Neither calculated nor measured, every value below is a machine-learned model's estimate of what the named method would find. Some random noise has been added.

For B at an interstitial site with an interstitial Mo atom as its nearest neighbour in InP (F-43m), we find the ML-predicted HSE06 pair binding energy (neutral charge states, negative if unbound) to be about 2.4 eV.
For an extra Zr atom between lattice sites bound to the P3V cluster in Ge (Fd-3m) (remark: all defects neutral), the ML-predicted HSE06 interstitial-to-cluster binding energy is 3.2 eV.
When an overlayer of Bi(0001) on ζ-Fe2N-type Mo2C(111) with an amount of Si equivalent to 0.50 ML at the buried interface (remark: not checked against measurements) is treated with ML-predicted r2SCAN, the relaxed work of separation (impurity left on the energetically preferred surface) is 1.0 J/m².
The work of separation (relaxed, with the impurity staying on whichever surface gives the lower energy) for an overlayer of V(110) on Zr-ended 211 MAX-type Zr2SnC(0001) with 1.1e15 Ti atoms per square centimetre at the buried interface (remark: this method has passed no lab check, and failed one on pairs that react), according to ML-predicted r2SCAN+rVV10, is about 3.6 J/m2.
ML-predicted HSE06 | an interstitial Al atom added to a complex of one vacancy and three Sn on adjoining lattice sites in Si (Fd-3m) | trap binding energy (last interstitial only, all species neutral, positive if trapped) | 3.3 eV
The defect-defect binding energy that ML-predicted HSE06 assigns to one S atom in place of a host P atom directly beside a single Zr interstitial in zinc-blende InP (remark: all defects neutral) is -0.13 eV.
